Surrogate-model predictions for materials that may not exist (not first-principles results):

ML-HSE06+SOC run on GaSb/InSb, pseudomorphic on In0.9375Ga0.0625P(110) (remark: this method failed a lab check) finished: barrier height for electrons going from the first layer to the second layer = -0.5 eV
ML-r²SCAN+U run on Ca2MnPtO6 in C2/m finished: estimated energy gap = 0.6 eV
ML-r²SCAN with HSE06 band edges run on La2W3O12 in Pbcn, C on O's site (remark: further charges may be stable) finished: donor level (+1/0) above E_v = 3.3 eV
an ML model of a dielectric-dependent hybrid+SOC run on PbHfO3/Ba0.5Pb0.5Sn0.5Ti0.5O3 on Ca0.5Pb0.5Sn0.5Ti0.5O3(001) (remark: this method failed a lab check) finished: barrier height for holes going from the first layer to the second layer = 0.5 eV
ML-DD-RSH-CAM run on Cd2P4SiSn in I-4, #82, point defect V_P (remark: further charges may be stable) finished: acceptor level (0/−1) above E_v = 1.2 eV
ML-HSE06 hybrid DFT run on B2Se4Zn in I-4, #82 finished: high-frequency dielectric constant = 6.7
ML-r²SCAN+rVV10 with HSE06 band edges run on polar orthorhombic hafnia-type HfO2(100)–CuPd(110) interface finished: n-type barrier height = 2.2 eV
ML-RPBE run on B6Co3Ta4 in P42/nmc, #137, (112) surface finished: DFT-RPBE CH3 adsorption energy = 0.1 eV
ML-r2SCAN meta-GGA run on amorphous Si77B14Zr9 oxynitride with 87% N (remark: a learned potential made the glass) finished: static relative permittivity ε_r = 9
ML-r2SCAN meta-GGA run on CuNi3Sn4Sr2 in P-4m2, #115 finished: Drude plasma frequency = 4.6 eV
ML-r²SCAN+U run on F18Fe3H2LiNa6 in Fm-3m, #225 finished: effective mass of holes = 13 m_e
ML-r²SCAN+rVV10 run on Bi3OTe3 in P63/m, #176, point defect V_Bi^{×}, Bi-rich regime finished: defect formation enthalpy ΔH_f = -0.3 eV
ML-r²SCAN with HSE06 band edges run on HfW2 in contact with AlN(000-1) (remark: this method failed a lab check) finished: n-type barrier height = 1.2 eV
ML-r2SCAN meta-GGA run on BaInSn in P-6m2, #187, (10-11) surface finished: surface energy σ = 0.5 J/m2
ML-HSE06 on a learned potential's paths run on Y2Ti3O7S2 in Cmc21, Y migration by the vacancy mechanism, charge: 3, path: the easiest finished: diffusion energy barrier = 2.3 eV
ML-r²SCAN+rVV10 run on CaMnP2Zn in P2/m, #10, P/Zn site exchange, charge: 0 finished: antisite pair formation energy (nearby sites) = 3.5 eV